Estimates for ideal, clean interfaces

| Compound | Theory | Remark | Work of separation [J/m²] |
|---|---|---|---|
| tetragonal manganese(II) fluoride (101)/orthorhombic TcP₃(100) interface | ML-estimated r2SCAN+rVV10 | - | 0.7 |
| tetragonal MnIr(110)/rhombohedral gallium oxide (101̄1) interface | ML-estimated r2SCAN+rVV10 | this method failed a lab check: work of separation | 2.17 |
| Hf(0001) on B-ended W2B(001) (CuAl2 structure) | ML-estimated r2SCAN+rVV10 | this method has passed no lab check, and failed one on pairs that react | 4.85 |
| cubic LaMg₂(111)/rutile-type ruthenium dioxide (110) interface | ML-estimated r2SCAN+rVV10 | - | 5.03 |
| tetragonal tellurium dioxide (101)/monoclinic CuNbO₃(110) interface | ML-estimated r2SCAN+rVV10 | - | 0.66 |
| P-3m1 Ti2O(0001) on Fm-3m SrCl2(111) | ML-estimated r2SCAN+rVV10 | this method failed a lab check: work of separation | 0.81 |
| cubic trimolybdenum silicide (110)/cubic V₃Sn(100) interface | ML-estimated r2SCAN+rVV10 | - | 4.98 |
| bct indium(110)/AlB2-type ytterbium disilicide (112̄0) interface | ML-estimated r2SCAN+rVV10 | - | 1.09 |
| rhodium(001) deposited on anti-CdI2-structured diniobium carbide (0001) | ML-estimated r2SCAN+rVV10 | this method has passed no lab check, and failed one on pairs that react | 6.42 |
| tetragonal niobium arsenide (001)/cubic strontium oxide (100) interface | ML-estimated r2SCAN+rVV10 | this method failed a lab check: work of separation | 1.26 |
| Pm-3m ScAl3(110) on P63mc ZnO(11-20) | ML-estimated r2SCAN+rVV10 | this method failed a lab check: work of separation | 2.12 |
| orthorhombic Ti₆Ge₅(010)/cubic PdCu₃(100) interface | ML-estimated r2SCAN+rVV10 | - | 3.32 |
| Ca(001) on SrVO3(110) (cubic perovskite structure) | ML-estimated r2SCAN+rVV10 | this method has passed no lab check, and failed one on pairs that react | 1.78 |
| FeSi-type PdGa(110)/hexagonal Nb₃S₄(101̄0) interface | ML-estimated r2SCAN+rVV10 | - | 1.68 |
| Pm-3m ErMg(100) on Pnma Ir2Si(001) | ML-estimated r2SCAN+rVV10 | - | 4.18 |
| Pm-3m CuAu3(110) on P-3m1 PtSe2(0001) | ML-estimated r2SCAN+rVV10 | - | 1.1 |
| monoclinic tantalum diantimonide (201̄)/stannite-type Cu₂CdGeTe₄(110) interface | ML-estimated r2SCAN+rVV10 | this method failed a lab check: work of separation | 0.81 |
| monoclinic tantalum triselenide (001)/tetragonal CdZnTe₂(112) [zincblende (110)] interface | ML-estimated r2SCAN+rVV10 | this method failed a lab check: work of separation | 0.31 |
| orthorhombic cobalt monoboride (110)/orthorhombic Pd₃Te₂(010) interface | ML-estimated r2SCAN+rVV10 | - | 2.75 |
| cubic iridium(100)/rhombohedral bismuth(0001) interface | ML-estimated r2SCAN+rVV10 | - | 2.8 |
| P6/mmm NbAu2(11-20) on P63/mcm Hf5Si3(10-10) | ML-estimated r2SCAN+rVV10 | - | 4.52 |
| orthorhombic Ti₃B₄(001)/ferroelectric orthorhombic hafnium oxide (100) interface | ML-estimated r2SCAN+rVV10 | this method failed a lab check: work of separation | 2.1 |
| hexagonal dysprosium(0001)/hexagonal Nb₂AlC(0001) interface | ML-estimated r2SCAN+rVV10 | - | 3.47 |
| Cmcm SrSn(111) on Cmcm TaB(010) | ML-estimated r2SCAN+rVV10 | - | 3.1 |
| orthorhombic yttrium monosilicide (001)/CrB-type tantalum monoboride (010) interface | ML-estimated r2SCAN+rVV10 | - | 3.27 |
| body-centered cubic tantalum(100)/tetragonal Zr₅Te₄(100) interface | ML-estimated r2SCAN+rVV10 | - | 1.84 |
| I-42d CuGaSe2(110) on R-3m KErS2(0001) | ML-estimated r2SCAN+rVV10 | - | 0.25 |
| P63/mmc V2GaC(0001) on Pm-3m RbAu(110) | ML-estimated r2SCAN+rVV10 | this method failed a lab check: work of separation | 1.64 |
| L12-ordered CuAu₃(100)/cubic YMg(110) interface | ML-estimated r2SCAN+rVV10 | - | 3.09 |
| hexagonal molybdenum monocarbide (101̄0)/anti-ThCr2Si2-type Gd₂BiO₂(103) interface | ML-estimated r2SCAN+rVV10 | - | 1.89 |
| Pnnm NiSb2(010) on Ia-3 Dy2O3(110) | ML-estimated r2SCAN+rVV10 | this method failed a lab check: work of separation | 0.95 |
| Pm-3m LaSn3(100) on P63/mmc Os(0001) | ML-estimated r2SCAN+rVV10 | - | 3.15 |